The ML-estimated band gap of Na₂FeH₄(SeO₅)₂ at room temperature is 2.85 eV.